1. K2SnAs2 (space group P4/n): ML-r2SCAN+rVV10 and r2SCAN polaron binding energy Ep (holes) 36 meV
2. U2Ir2In (space group P4/mbm): ML-DFT-r2SCAN absolute DOS spin polarization at EF 1 %
3. C12H9Br2O3Mg (space group C2/m, #12): ML-r2SCAN+rVV10 universal elastic anisotropy index 5
4. IrRhS2Sr (space group I-4m2, #119): ML-DFT-r2SCAN volume-specific absorption cross-section σ_abs/V of a small sphere in H₂O (400–700 nm) 19 μm²/μm³
5. Ca4Li3NaO4Sb2 (space group P4/mmm, #123): ML-DFT-r2SCAN ρ0λ product 46 ×10⁻¹⁶ Ω m²
6. Co2Hf12Mg3Si2V (space group Cmmm, #65): ML-DFT-r2SCAN interband imaginary permittivity ε″ at 1.25 eV 32
7. Al4V (space group I4/m, #87): ML-DFT-r2SCAN zero-point energy 48 meV atom⁻¹
8. CoF6MnNa2 (space group R-3m, #166): ML-r2SCAN+U shifted to the HSE06 gap lowest photon energy with direct absorption coefficient α_dir ≥ 1 μm⁻¹ 5.3 eV
9. CuLa4O7 (space group P6522, #179): ML-DFT-r2SCAN longitudinal sound velocity 5.5 km/s
10. AlCaGa (space group Pnma, #62): ML-DFT-r2SCAN bandwidth of hyperbolic dispersion 0.00 eV
11. AcCrHfO6Sr (space group P4/nmm, #129): ML-PBE0, of the electrons alone, at long wavelengths refractive index anisotropy (Δn) 0.01
12. AsBaMgPSr (space group Cmc21, #36): ML-r2SCAN+rVV10 ∂Eg/∂p -40 meV/GPa